# Output of a DFT surrogate for real and hypothetical materials (not calculations)

We ran ML-r2SCAN+rVV10 on a Cu$_2$GeSe$_3$(010)/MgCl$_2$(0001) stack (remark: this method failed a lab check) and found that its W$_{sep}$ is 0.2 J/m^2.
We ran ML-r2SCAN+rVV10 on gadolinium oxyorthosilicate (Gd$_2$SiO$_5$) (#15) and found that its predicted E$_g$ is 4.9 eV.
When Sc$_5$Al(0 1 1) surface (#63) is calculated with ML-r²SCAN, the O adsorption energy (r2SCAN) is -3.9 eV.
When SrLu$_5$Sb$_5$H$_4$O$_{14}$ (#164) is calculated with ML-r2SCANh, the ε$_∞$ is 4.2.
We ran ML-r²SCAN on a stack with a mixed oxide of beryllium (75%) and rubidium (25%) between amorphous SiO$_2$ and amorphous HfO$_2$ (remark: a learned potential made the glass; this method failed a lab check; the HfO2 is largely crystalline) and found that its shift in threshold voltage is -0.56 V.
We ran ML-r²SCAN on a-ZrO$_2$ covered by crystalline Mo$_3$W, with 2 O/nm² at the interface (remark: a learned potential made the glass) and found that its work of separation with slabs frozen at the interface geometry is 3.0 J/m^2.
We ran ML-r²SCAN on Sc–La–Si–Ta–O glass (23.6 at.% Sc, 10.4 at.% La, 2.3 at.% Si, 2.3 at.% Ta and 61.4 at.% O) (remark: a learned potential made the glass) and found that its predicted band gap including tail states is 4.0 eV.
We ran ML-HSE06 on GaVO$_3$Se (#1) and found that its predicted E$_g$ is 2.1 eV.
We ran ML-r²SCAN on NaSbTeSe glass (atomic ratio Na:Sb:Te:Se = 25:26:21:28) (remark: a learned potential made the glass) and found that its dielectric constant κ (static) is 26.
We ran ML-r2SCAN+rVV10 on InAl$_4$As$_5$ (#36) (temperature: 300) and found that its direction-averaged phonon thermal conductivity of the isotopically pure crystal at room temperature from the Boltzmann transport equation with r2SCAN is 24 W m-1 K-1.
We ran ML-r²SCAN on K$_2$Ge$_2$S$_5$·H$_2$O(1 3 0) surface (#1) and found that its surface energy per unit area is 0.2 J/m^2.
When Nb$_2$Mo$_2$As$_3$O$_{16}$ (#82) is calculated with ML-r2SCAN+rVV10, the CBM effective mass is 4 m_e.
We ran ML-r²SCAN on amorphous In46Zn40Ge14 oxide (remark: a learned potential made the glass) and found that its dielectric constant κ (static) is 14.
When GeSbSe glass (atomic ratio Ge:Sb:Se = 19:16:65) is calculated with ML-r2SCAN+rVV10 (remark: a learned potential made the glass), the E$_{form}$ is -0.2 eV per atom.
When a Pt$_3$Sn(111)/NaTaO$_3$(120) stack is calculated with ML-r2SCAN+rVV10 with HSE06 band edges, the Schottky barrier height for electrons is 0.6 eV.
When Co2TaSe3 (P21/m) is calculated with ML-r2SCAN+rVV10, the enthalpy of formation is -0.5 eV per atom.